Surrogate-model predictions

NdB₆(111)/MgBr₂(0001) was studied in surrogate r2SCAN+rVV10 (remark: this method failed a lab check: work of separation), where its work of separation (WoS) equals 0.29 J/m2.
Sr₂Sn(001)/Th₂N₂Te(102) was studied in surrogate r2SCAN+rVV10, where its work of separation (WoS) equals 0.8 J/m2.
NdTe(100)/AlSb(100) was studied in surrogate r2SCAN+rVV10 (remark: this method failed a lab check: work of separation), where its work of separation (WoS) equals 1.3 J/m2.
P-3m1 BaMg2P2(0001) on Pnma ThS2(001) was studied in surrogate r2SCAN+rVV10, where its work of separation (WoS) equals 1.28 J/m2.
Mo₅Ge₃(110)/Cr₂AlC(0001) was studied in surrogate r2SCAN+rVV10, where its work of separation (WoS) equals 4.9 J/m2.
BiAlO₃(112̄0)/Ga₂AsP(112) [zincblende (110)] was studied in surrogate r2SCAN+rVV10, where its work of separation (WoS) equals 1.51 J/m2.
Within surrogate r2SCAN+rVV10, Ti₂GaC(0001)/TaRu(110) is found to have a work of separation (WoS) of 5.16 J/m2.
Within surrogate r2SCAN+rVV10, orthorhombic CaSnO₃(001)/Si(110) is found to have a work of separation (WoS) of 2.67 J/m2.
F-43m AlAs(110) on Fddd BaAu2P4(001) was studied in surrogate r2SCAN+rVV10, where its work of separation (WoS) equals 1.16 J/m2.
Within surrogate r2SCAN+rVV10, Ir(111)/Th(111) is found to have a work of separation (WoS) of 4.97 J/m2.
Within surrogate r2SCAN+rVV10, In(101)/CuInSe₂(101) (remark: this method failed a lab check: work of separation) is found to have a work of separation (WoS) of 0.73 J/m2.
SrNb₄O₆(001)/ScF₃(100) was studied in surrogate r2SCAN+rVV10 (remark: this method failed a lab check: work of separation), where its work of separation (WoS) equals 1.59 J/m2.
YRh₂(100)/monoclinic BiVO₄(010) was studied in surrogate r2SCAN+rVV10 (remark: this method failed a lab check: work of separation), where its work of separation (WoS) equals 2.16 J/m2.
P4/mmm Ba2Nb5O9(001) on I-42d CdSnAs2(100) was studied in surrogate r2SCAN+rVV10 (remark: this method failed a lab check: work of separation), where its work of separation (WoS) equals 0.77 J/m2.
Within surrogate r2SCAN+rVV10, Pm-3n Mo3Ge(100) on Pm-3m NdCd(110) is found to have a work of separation (WoS) of 2.91 J/m2.
Within surrogate r2SCAN+rVV10, I4/mmm NbGa3(001) on Pnma CaSnO3(100) (remark: this method failed a lab check: work of separation) is found to have a work of separation (WoS) of 1.81 J/m2.